Task: estimate the ML-r²SCAN+rVV10 result for monoclinic Ag7N7H3Cl3 (C2/m, No. 12).
Answer: predicted E_gap 1.64 eV